# Output of a DFT surrogate

According to ML-r2SCAN, a dilute In impurity in Al has a heat of solution from its element of 0.8 eV.

According to ML-r2SCAN, Sc4Ti3O12 in P-1 has a mean lattice thermal conductivity with one isotope of each element at 300 K by the Boltzmann equation in r2SCAN of 3 W/(m K).

According to ML-r2SCAN+rVV10, amorphous Ge22Ag19Te23Se36 (remark: a learned potential made the glass) has a Young's modulus of 28 GPa.

According to ML-r2SCAN+rVV10, the TiC (100)/ML MoSi2N4 contact has a unrelaxed work of separation of 0.4 J/m².

At the ML-HSE06 level, melt-quenched amorphous Se55As28Sb17 (remark: a learned potential made the glass) shows a predicted gap without tail states of 2.0 eV.

At the ML-HSE06 level, C5H6Cl2HgAt2O2 in P-1 shows a predicted band gap of 3.2 eV.

According to ML-r2SCAN, a (22-43) slab of AlSe in R3m has a surface energy of 0.5 J/m².

According to ML-r2SCAN0, Sr2Sc2(B2O5)(BO3)2 in P-1 has a static dielectric constant of 10.